These calculated values have been blurred a little, so none is exact

{"formula": "4H-SiC", "case": "nearest-neighbour pair of the V_C defect and a single P atom replacing Si", "xc": "approximate HSE06", "+2/+1 thermodynamic level (from VBM) [eV]": 0.91}
{"formula": "bixbyite In2O3", "case": "vacancy left by a missing In atom immediately neighbouring Mg on the In sublattice", "xc": "approximate HSE06", "remark": "Mg_In–v_In(+2) can rearrange into a lower defect; the host may rearrange around Mg_In–v_In(+2); the host may rearrange around Mg_In–v_In(+1)", "thermodynamic charge transition level (+2/+1) from the valence band [eV]": 0.83}
{"formula": "zircon, ZrSiO4", "case": "1NN complex of F occupying one O site with the V_O defect", "xc": "approximate HSE06", "E_B (neutral) [eV]": 0.33}
{"formula": "GaAs", "case": "Cl(i) carrying total charge -1, zinc-blende", "xc": "approximate r2SCAN", "kinetic barrier to long-range diffusion (in all three dimensions) [eV]": 0.94}
{"formula": "2H-MoS2", "sg": "P63/mmc", "case": "complex of a N atom occupying a S site and a Mo vacancy", "xc": "approximate HSE06", "remark": "N_S–v_Mo(-1) can rearrange into a lower defect; the host may rearrange around N_S–v_Mo(-2); N_S–v_Mo can rearrange into a lower defect", "transition level below conduction band (-1/-2) [eV]": 0.58}
{"formula": "diamond cubic Si", "sg": "Fd-3m", "case": "In_Si substitution paired with a carbon atom at an interstitial site", "xc": "approximate HSE06", "binding energy (positive if they attract) (Fermi level at mid-gap) [eV]": 1.03}
{"formula": "zinc-blende CdTe", "sg": "F-43m", "case": "V_Cd-V_Cd complex", "xc": "approximate HSE06", "remark": "v_Cd–v_Cd can rearrange into a lower defect", "binding energy (positive if they attract) (v_Cd(-2) + v_Cd(0) → v_Cd–v_Cd(-2)) [eV]": 0.81}
{"formula": "cubic Sc2O3", "sg": "Ia-3", "case": "Al substituting for Sc paired with N in place of one O atom", "xc": "approximate HSE06", "ε(+2/0) above the valence band maximum [eV]": 1.71}
{"formula": "anatase TiO2", "sg": "I41/amd", "case": "Al on Ti's site next to F on O's site", "xc": "approximate HSE06", "remark": "the host may rearrange around Al_Ti(+1)", "binding energy (positive if they attract) (Fermi level at the host's own trapped hole's level) [eV]": 0.47}
{"formula": "bulk 2H-WS2", "case": "nearest-neighbor pair of a hydrogen interstitial and molybdenum at a tungsten site", "xc": "approximate HSE06", "+1/0 transition level relative to the CBM (downward) [eV]": 0.56}
{"formula": "HfZrO4", "sg": "Pc", "case": "Ti_Hf-Y_Hf complex, an ordered alloy", "xc": "approximate HSE06", "location of ε(-2/-3) above the valence band edge [eV]": 5.06}
{"formula": "alpha-Al2O3", "sg": "R-3c", "case": "Ca on Al's site next to Hf on Al's site", "xc": "approximate HSE06", "transition level above valence band (+2/+1) [eV]": 0.45}
{"formula": "beta-Si3N4", "sg": "P63/m", "case": "C_N substitutional defect paired with C substituting for N at nearest-neighbour distance", "xc": "approximate HSE06", "binding energy for C_N(-1) + C_N(-1) → C_N–C_N(-2) [eV]": 0.24}
{"formula": "polar orthorhombic HfO2", "case": "Sr-on-Hf substitution adjacent to the Sc_Hf substitutional defect", "xc": "approximate HSE06", "binding energy associated with Sc_Hf(-1) + Sr_Hf(-2) → Sc_Hf–Sr_Hf(-3) [eV]": -0.47}
{"formula": "tetragonal SrTiO3", "case": "O vacancy paired with the O vacancy", "xc": "approximate HSE06", "remark": "sensitive to the host's soft mode; the perfect host can distort, which the reference lacks; v_O–v_O(+4) may not be converged", "binding energy for all-neutral constituents [eV]": -0.03}
{"formula": "bixbyite Y2O3", "case": "vacancy of O next to a vacancy of Y", "xc": "approximate HSE06", "binding energy of the pair in charge state -2 [eV]": 1.46}
{"formula": "hafnon (HfSiO4)", "case": "nearest-neighbor pair of a H atom at an interstitial site and an Y_Hf substitution", "xc": "approximate HSE06", "E_B (neutral) [eV]": 6.23}
{"formula": "tetragonal SnO", "case": "complex of the In_Sn substitutional defect and N on the O sublattice at nearest-neighbour separation", "xc": "approximate HSE06", "0/-1 charge-state transition energy above the VBM [eV]": 0.52}
{"formula": "hexagonal BN", "case": "complex of Al on the B site and substitutional Be on the B sublattice", "xc": "approximate HSE06", "transition level above valence band (0/-1) [eV]": 1.38}
{"formula": "α-quartz SiO2", "case": "S_O-Sn_Si pair", "xc": "approximate HSE06", "transition level above valence band (+1/0) [eV]": 1.35}
{"formula": "NiSi2", "sg": "Fm-3m", "case": "B migration by the interstitial mechanism, fluorite-type", "xc": "approximate r2SCAN", "diffusion barrier (at least along [1 0 0]) [eV]": 0.35}
{"formula": "cuprite Cu2O", "case": "Mg on Cu's site next to Zn on Cu's site", "xc": "approximate HSE06", "remark": "the host may rearrange around Mg_Cu–Zn_Cu(0)", "charge-neutral pair binding energy [eV]": 1.01}
{"formula": "wurtzite GaN", "case": "single Be atom replacing Ga directly beside one Be atom in place of a host Ga atom", "xc": "approximate HSE06", "charge-neutral pair binding energy [eV]": 0.83}
{"formula": "wurtzite AlN", "case": "Hf on Al's site next to Zn on Al's site", "xc": "approximate HSE06", "ε(0/-1) − E_V [eV]": 5.49}
{"formula": "zinc-blende SiGe", "case": "nearest-neighbor pair of substitutional phosphorus on the germanium sublattice and arsenic at a silicon site, an ordered alloy", "xc": "approximate HSE06", "remark": "As_Si–P_Ge(+2) can rearrange into a lower defect; As_Si–P_Ge can rearrange into a lower defect", "transition level above valence band (+2/+1) [eV]": 0.31}
{"formula": "B4 ZnO", "case": "nearest-neighbor pair of Ga on the Zn site and F on the O site", "xc": "approximate HSE06", "binding energy evaluated at mid-gap [eV]": -0.83}
{"formula": "rhombohedral LaAlO3", "case": "N occupying one O site in the first coordination shell of the Mg_Al substitutional defect", "xc": "approximate HSE06", "binding energy evaluated at the conduction band's bottom [eV]": -0.67}
{"formula": "MgO", "sg": "Fm-3m", "case": "N at a site normally held by O and Ga on the Mg sublattice on neighbouring sites", "xc": "approximate HSE06", "binding energy (positive if they attract) (Ga_Mg(+1) + N_O(-1) → Ga_Mg–N_O(0)) [eV]": 1.5}
{"formula": "GaP", "case": "Zn interstitial in charge state +2, zinc-blende", "xc": "approximate HSE06", "migration energy (in all three dimensions) [eV]": 0.85}
{"formula": "Si2N2O", "sg": "Cmc21", "case": "vacancy of O next to a vacancy of O", "xc": "approximate HSE06", "+2/0 thermodynamic level (from VBM) [eV]": 1.85}
{"formula": "Co", "sg": "P63/mmc", "case": "vacancy-assisted Sn on Co sites (with V_Co), hcp", "xc": "approximate r2SCAN", "energy barrier for diffusion (excluding formation) (in all three dimensions) [eV]": 0.66}
{"formula": "Y3Al5O12", "case": "S_O-V_O pair with charge +2, garnet", "xc": "approximate r2SCAN", "diffusion barrier (in all three dimensions) [eV]": 2.39}